ML estimates for real and hypothetical materials:

We ran ML-r²SCAN on a (110)-oriented surface of SrBePF [P4/nmm] (from the bulk band edges) and found that its ionization potential (IP) is 4.0 eV.
When the (201) surface of AgSi [Pnma] is calculated with ML-r²SCAN, the work function φ is 4.6 eV.
We ran an ML model of a learned potential on a-Si0.5Sc0.42Ta0.08O1.471N0.239 and found that its density (d) is 3.5 g/cm^3.
When a (010)-oriented surface of CsMoF4 (cesium molybdenum fluoride) [Pmm2] is calculated with ML-r²SCAN, the surface formation energy is 0.3 J/m².
We ran an ML model of the study of adsorption in HSE06 (starting from r2SCAN's structures) on the (112) surface of LaAg2Al2 [P4/nmm] and found that its HSE06 ΔE_ads(O) is -2.2 eV.
We ran ML-r²SCAN on amorphous Si46Mg38B16 oxide (remark: a learned potential made the glass) and found that its total dielectric constant (electronic + ionic) is 6.0.
When a-(SiO2)0.864(In2O3)0.136 is calculated with ML-r2SCAN+rVV10 (remark: a learned potential made the glass), the formation energy per atom (E_form) is -2.7 eV/atom.
When single-layer BiOI contacted by AuAl2(111) is calculated with ML-r2SCAN+rVV10, the work of separation without relaxation is 0.3 J/m².
We ran ML-r²SCAN on TiTcPOF9 [P213] and found that its r2SCAN high-frequency relative permittivity is 2.4.
We ran ML-r²SCAN on the Sr-Rh-Pt-Ga compound Sr2RhPt3Ga4 [P-4m2] and found that its shear modulus G is 32 GPa.
We ran ML-r²SCAN on amorphous Si81Mg14Y5 oxynitride with 18% N (remark: a learned potential made the glass) and found that its predicted E_gap (incl. tail states) is 3.8 eV.
We ran ML-r2SCAN+rVV10 on single-layer PtS2 contacted by Ta(100) and found that its work of separation without relaxation is 6.5 J/m².
When Mg at the Sc position (MgSc) in ordered Sc0.5Al0.5N [I-42d] is calculated with ML-DD-RSH-CAM (remark: further charges may be stable), the transition level ε(0/−) measured from the VBM is 1.0 eV.
When bilayer NbTe2Br2 is calculated with ML-r2SCAN+rVV10 (remark: this method failed a lab check), the W_sep is 0.24 J/m².
We ran ML-r2SCAN on a learned potential's paths on H diffusing interstitially in NbVMnH (niobium vanadium manganese hydride) [C2/m] (path: the easiest) and found that its migration barrier is 0.7 eV.
We ran ML-r²SCAN on an IrSi/a-Al2O3 gate stack (remark: a learned potential made the glass; this method failed a lab check) and found that its eWF is 4.4 eV.